{"formula": "InSb (100) (F-43m) deposited on Ga2O3 (01-12) (R-3c)", "xc": "ML-r2SCAN+rVV10 with HSE06 band edges", "conduction-band offset (InSb minus Ga2O3) [eV]": -0.83}